Properties predicted by machine learning for known or invented materials (not calculations).

In0.1875Ga0.8125P/In0.75Ga0.25P on GaAs(001) by ML-HSE06 + spin-orbit coupling (remark: this method failed a lab check) => valence band offset (In0.1875Ga0.8125P relative to In0.75Ga0.25P) 0.0 eV
Al0.125Ga0.875As0.8125P0.1875–GaP heterointerface, strained to Al0.4375Ga0.5625P (110) by ML-HSE06 + spin-orbit coupling (remark: this method failed a lab check) => valence band offset (Al0.125Ga0.875As0.8125P0.1875 relative to GaP) 0.6 eV
Ga0.0625In0.9375As–In0.4375Al0.4375Ga0.125As0.1875P0.8125 heterointerface, strained to InAs (001) by ML-HSE06 + spin-orbit coupling (remark: this method failed a lab check) => valence band offset (In0.9375Ga0.0625As relative to In0.4375Al0.4375Ga0.125As0.1875P0.8125) 0.2 eV
In0.125Al0.1875Ga0.6875P/AlAs0.0625P0.9375 on GaP(001) by ML-HSE06 + spin-orbit coupling (remark: this method failed a lab check) => valence band offset (In0.125Al0.1875Ga0.6875P relative to AlAs0.0625P0.9375) 0.5 eV
Hg0.25Cd0.5625Mg0.1875S–Al0.6875Ga0.3125As0.875P0.125 heterointerface, strained to Ge (110) by ML-HSE06 + spin-orbit coupling (remark: this method failed a lab check) => valence band offset (Hg0.25Cd0.5625Mg0.1875S relative to Al0.6875Ga0.3125As0.875P0.125) -0.9 eV
Ge0.71875Si0.28125–Ge0.6875Si0.3125 heterointerface, strained to Si0.625Ge0.375 (001) by ML-HSE06 + spin-orbit coupling (remark: this method failed a lab check) => valence band offset (Si0.28125Ge0.71875 relative to Si0.3125Ge0.6875) 0.0 eV
Al0.9375In0.0625N–Ga0.625Al0.375N heterointerface, strained to GaN (10−10) by ML-HSE06 + spin-orbit coupling (remark: this method failed a lab check) => valence band offset (In0.0625Al0.9375N relative to Al0.375Ga0.625N) -0.3 eV
In0.375Al0.625As0.625P0.375/In0.125Al0.875As0.6875Sb0.3125 on InAs0.5625P0.4375(001) by ML-HSE06 + spin-orbit coupling (remark: this method failed a lab check) => valence band offset (In0.375Al0.625As0.625P0.375 relative to In0.125Al0.875As0.6875Sb0.3125) -0.2 eV
In0.0625Al0.125Ga0.8125As0.75P0.25–Ga0.5In0.5P heterointerface, strained to Al0.4375Ga0.5625As (001) by ML-HSE06 + spin-orbit coupling (remark: this method failed a lab check) => valence band offset (In0.0625Al0.125Ga0.8125As0.75P0.25 relative to In0.5Ga0.5P) 0.3 eV
GaSb–In0.4375Ga0.5625As0.75Sb0.25 heterointerface, strained to In0.875Al0.125As (001) by ML-HSE06 + spin-orbit coupling (remark: this method failed a lab check) => valence band offset (GaSb relative to In0.4375Ga0.5625As0.75Sb0.25) 0.4 eV
Al0.125Ga0.875As0.4375Sb0.5625–In0.125Al0.8125Ga0.0625P heterointerface, strained to InP (001) by ML-HSE06 + spin-orbit coupling (remark: this method failed a lab check) => valence band offset (Al0.125Ga0.875As0.4375Sb0.5625 relative to In0.125Al0.8125Ga0.0625P) 1.0 eV
O0.875Si0.125–Ge heterointerface, strained to Si0.25Ge0.75 (001) by ML-HSE06 + spin-orbit coupling (remark: this method failed a lab check) => valence band offset (Si0.125O0.875 relative to Ge) -1.6 eV
In0.125Ga0.875As0.0625P0.9375/Al0.875Ga0.125As0.9375P0.0625 on AlAs0.9375P0.0625(001) by ML-HSE06 + spin-orbit coupling (remark: this method failed a lab check) => valence band offset (In0.125Ga0.875As0.0625P0.9375 relative to Al0.875Ga0.125As0.9375P0.0625) 0.2 eV
Ga0.875Al0.125Sb–Al0.1875In0.8125As heterointerface, strained to In0.75Al0.25As (001) by ML-HSE06 + spin-orbit coupling (remark: this method failed a lab check) => valence band offset (Al0.125Ga0.875Sb relative to In0.8125Al0.1875As) 0.8 eV
GaP0.625Sb0.375/ZnSe on InP(001) by ML-HSE06 + spin-orbit coupling (remark: this method failed a lab check) => valence band offset (GaP0.625Sb0.375 relative to ZnSe) 1.0 eV
MgSe0.0625S0.9375–In0.25Al0.75As0.5P0.5 heterointerface, strained to GaAs (001) by ML-HSE06 + spin-orbit coupling (remark: this method failed a lab check) => valence band offset (MgS0.9375Se0.0625 relative to In0.25Al0.75As0.5P0.5) -2.0 eV
Ga0.4375In0.5625As–Al0.3125In0.6875As heterointerface, strained to In0.125Al0.875Sb (001) by ML-HSE06 + spin-orbit coupling (remark: this method failed a lab check) => valence band offset (In0.5625Ga0.4375As relative to In0.6875Al0.3125As) 0.2 eV
Ga0.625In0.375N–Zn0.75Mg0.25O heterointerface, strained to Mg0.0625Zn0.9375O (0001) by ML-HSE06 + spin-orbit coupling (remark: this method failed a lab check) => valence band offset (In0.375Ga0.625N relative to Mg0.25Zn0.75O) 0.5 eV
Al0.5625Ga0.4375As0.25Sb0.75–GaSb heterointerface, strained to GaSb (001) by ML-HSE06 + spin-orbit coupling (remark: this method failed a lab check) => valence band offset (Al0.5625Ga0.4375As0.25Sb0.75 relative to GaSb) -0.3 eV
GaP0.1875As0.8125–AlP0.875As0.125 heterointerface, strained to AlP0.875Sb0.125 (110) by ML-HSE06 + spin-orbit coupling (remark: this method failed a lab check) => valence band offset (GaAs0.8125P0.1875 relative to AlAs0.125P0.875) 1.0 eV
In0.0625Al0.9375As0.25Sb0.75–AlAs heterointerface, strained to GaSb (001) by ML-HSE06 + spin-orbit coupling (remark: this method failed a lab check) => valence band offset (In0.0625Al0.9375As0.25Sb0.75 relative to AlAs) 0.3 eV
Ge0.28125Si0.71875–Ge0.5625Si0.4375 heterointerface, strained to Si0.25Ge0.75 (110) by ML-HSE06 + spin-orbit coupling (remark: this method failed a lab check) => valence band offset (Si0.71875Ge0.28125 relative to Si0.4375Ge0.5625) -0.2 eV
CdTe0.1875Se0.8125–MgTe0.6875S0.3125 heterointerface, strained to Zn0.4375Mg0.5625Te (110) by ML-HSE06 + spin-orbit coupling (remark: this method failed a lab check) => valence band offset (CdSe0.8125Te0.1875 relative to MgS0.3125Te0.6875) 0.2 eV
ZnTe0.8125S0.1875–Cd0.375Mg0.625S0.4375Se0.5625 heterointerface, strained to InP (001) by ML-HSE06 + spin-orbit coupling (remark: this method failed a lab check) => valence band offset (ZnS0.1875Te0.8125 relative to Cd0.375Mg0.625S0.4375Se0.5625) 1.5 eV